Machine-learning estimates for possibly hypothetical materials:

Compound & Space group & Case & Theory & Remark & Result \\
\hline
Mg3NF3 & P21/m & - & ML-r²SCAN & - & static relative permittivity 9.3 \\
KMo$_{2}$O$_{2}$Cl$_{7}$ & Cm & Va$_{\mathrm{O}}$, growth conditions giving the lowest defect formation energy & ML-r2SCAN with HSE06 band edges & further charges may be stable & E$_{form}$ (E$_{F}$ at midgap) 1.29 eV \\
Ba$_{3}$ZnPtO$_{6}$ & R$\bar{3}$c & - & ML-r²SCAN & - & rigidity modulus 45.2 GPa \\
Co$_{2}$TiIn & Pmmn & (011) surface plane & ML-r²SCAN & - & surface energy γ 1.84 J m-2 \\
Y$_{6}$Ga$_{12}$As$_{15}$Se$_{2}$S & C2/m & - & ML-r²SCAN & - & ρ(300 K) 73 μΩ-cm \\
RaSr4W6Se25 & C2/m & - & ML-r2SCAN+rVV10 & - & electron effective mass m* 2.39 m₀ \\
TeGe$_{5}$ & C2 & Br$_{\mathrm{Ge}}$ & ML-DD-RSH-CAM & further charges may be stable & acceptor ionization energy (-1/0) 0.54 eV \\
Ru$_{2}$Mg$_{3}$Pt$_{4}$ & C2/m & - & ML-r²SCAN & - & enthalpy of formation -0.47 eV atom⁻¹ \\
film of Mg$_{2}$Si(110) (Fm$\bar{3}$m) on W(110) (Im$\bar{3}$m) & - & - & ML-r2SCAN+rVV10 & this method failed a lab check & W$_{sep}$ 3.11 J m-2 \\
BaTe (barium monotelluride) & P6$_{3}$mc & interchange of one Te atom and one Ba atom, charge: 0 & ML-r2SCAN+rVV10 & - & energy cost of swapping two nearby atoms 6.00 eV \\
Cr$_{3}$MnPd$_{12}$ & P4/mmm & (001) surface plane & ML-r²SCAN & - & work function Φ 4.60 eV \\
CrNi$_{6}$Ga & P4/mmm & - & ML-r²SCAN & - & ħω_p 3.11 eV \\
Pt$_{2}$Ga$_{3}$ contact on AlGaAs$_{2}$(001) & - & - & ML-r²SCAN & - & areal energy density of the interface 0.86 J m-2 \\
Mn4IrPt2Ga & I-4m2 & - & ML-r²SCAN & - & predicted energy gap 0.00 eV \\
Fm-3m LiI(110) on P-3m1 MgI2(0001) & - & - & ML-r2SCAN+rVV10 & this method failed a lab check & W$_{sep}$ 0.18 J m-2 \\
LiInSn$_{2}$Cl$_{6}$ & R3 & - & ML-r2SCAN+rVV10 & - & predicted energy gap 3.05 eV \\
Li3Sb17S27 & P1 & - & an ML model of an optimally tuned hybrid with spin-orbit coupling & - & predicted energy gap 1.77 eV \\
Zr12Al7Si3C16 & Pm-3m & - & ML-r²SCAN & - & ρ(300 K) 35.3 μΩ-cm \\
amorphous (SiO$_{2}$)$_{0.848}$(Ta$_{2}$O$_{5}$)$_{0.087}$(TiO$_{2}$)$_{0.065}$ & - & - & ML-r²SCAN & a learned potential made the glass & formation energy per atom (ΔE$_{f}$) -2.94 eV atom⁻¹ \\
YCu$_{5}$ contact on c-BN(001) & - & - & ML-r²SCAN & - & areal energy density of the interface 3.29 J m-2 \\
Mg$_{2}$CoV$_{2}$O$_{8}$ & Cmce & - & ML-HSE06, on the structure from r2SCAN+U & - & optical dielectric constant 3.97 \\
amorphous Hf44Si43Ni13 oxide & - & - & ML-r2SCAN+rVV10 & a learned potential made the glass & formation energy per atom (E$_{form}$) -3.20 eV atom⁻¹ \\
Fe(110) on W2C(111) (ζ-Fe2N structure) & - & - & ML-r2SCAN+rVV10 & this method failed a lab check & W$_{sep}$ 4.03 J m-2 \\
Co$_{2}$MnTe & Fm$\bar{3}$m & (210) surface plane & ML-r²SCAN & - & surface energy γ 1.26 J m-2 \\
CaLa$_{3}$CO$_{3}$ & I4$_{1}$32 & - & ML-r²SCAN & - & predicted energy gap 0.00 eV \\
CsPbP$_{3}$O$_{9}$ & P$\bar{1}$ & interchange of one Pb atom and one Cs atom, charge: 0 & ML-r²SCAN & - & energy cost of swapping two nearby atoms 1.08 eV \\
SrCa$_{3}$Ge$_{2}$ & Pmc2$_{1}$ & N$_{\mathrm{Ge}}$ & ML-HSE06 & further charges may be stable & ε(0/+1) − E$_{v}$ 0.55 eV \\
La$_{3}$YIn$_{12}$ & P2$_{1}$/c & - & ML-r²SCAN & - & ρ(300 K) 29.5 μΩ-cm \\
In0.0625Ga0.9375P0.6875Sb0.3125/In0.5Ga0.5P on GaAs(001) & - & - & ML-HSE06+SOC & this method failed a lab check & CBO (second layer − the first layer) -0.17 eV \\
amorphous Si15As85 & - & - & ML-r2SCAN+D3 & a learned potential made the glass & formation energy per atom (ΔE$_{f}$) -0.05 eV atom⁻¹ \\
amorphous (TiO$_{2}$)$_{0.367}$(ZrO$_{2}$)$_{0.311}$(Nb$_{2}$O$_{5}$)$_{0.111}$(SiO$_{2}$)$_{0.211}$ & - & - & ML-r²SCAN & a learned potential made the glass & ε(0) 18.7 \\
Na5CuI4 & I4/mmm & - & ML-HSE06 & - & predicted energy gap 2.16 eV \\